Surrogate-model predictions

[estimated r2SCAN+rVV10] TiSi2(111) (C54 type)/Sr(001) interface (remark: this method has passed no lab check, and failed one on pairs that react): work of separation = 1.57 J/m²
[estimated r2SCAN+rVV10] antifluorite-type Li2O(110)/Co(0001) interface (remark: this method failed a lab check: a work of adhesion's change between two substrates): work of separation = 1.31 J/m²
[estimated r2SCAN+rVV10] rhombohedral Bi2Te2S(0001) on a rhombohedral BiI3(0001) substrate: work of separation = 0.24 J/m²
[estimated r2SCAN+rVV10] hexagonal NbSe2(0001) on a 1T-PtTe2(0001) substrate: work of separation = 0.39 J/m²